Surrogate-model predictions

Crystal; Method; Remark; Work of separation [J/m²]
P-3m1 SrMg2Sb2(0001) on I4/mmm SnF4(001); surrogate r²SCAN+rVV10; -; 0.77
tetragonal ZrO₂(001) covered by rhombohedral Ga₂O₃(0001); surrogate r²SCAN+rVV10; -; 1.17
Pm-3m NbRh3(110) on Pbca ZnSb(100); surrogate r²SCAN+rVV10; this method failed a lab check: work of separation; 3
P63/mcm Zr5Si3(10-10) on P63/mcm Hf5Ge3(10-10); surrogate r²SCAN+rVV10; -; 4.91
I41/amd HfSiO4(101) on I-4 BPO4(100); surrogate r²SCAN+rVV10; -; 0.42
cubic SrSe(100) covered by tetragonal Zr₂Si(101); surrogate r²SCAN+rVV10; this method failed a lab check: work of separation; 1.23
P-3m1 Ti2O(01-11) on R3m NiS(11-20); surrogate r²SCAN+rVV10; -; 2.91
cubic Dy₂O₃(110) covered by A15 Nb₃Au(110); surrogate r²SCAN+rVV10; this method failed a lab check: work of separation; 2.44
bcc Ta(110) covered by fcc Cu(110); surrogate r²SCAN+rVV10; -; 3.84
P4/mmm BaNb4O6(100) on Fm-3m ThP(100); surrogate r²SCAN+rVV10; -; 2.35
Pnma YFeO3(110) on F-43m GaN(111)A; surrogate r²SCAN+rVV10; -; 2.41
hexagonal WS₂(0001) covered by tetragonal VNi₃(112); surrogate r²SCAN+rVV10; this method failed a lab check: work of separation; 1.1
tetragonal Mo₂B(211) covered by tetragonal Mo₅Ge₃(110); surrogate r²SCAN+rVV10; -; 4.41
tetragonal Bi₂O₂Se(112) covered by InSe(0001) (P6̄m2); surrogate r²SCAN+rVV10; -; 0.31
chalcopyrite CuInTe₂(110) covered by body-centered tetragonal In(001); surrogate r²SCAN+rVV10; this method failed a lab check: work of separation; 0.61
scheelite-type CaZnF₄(101) covered by hexagonal Pd₂Si(101̄0); surrogate r²SCAN+rVV10; this method failed a lab check: work of separation; 0.93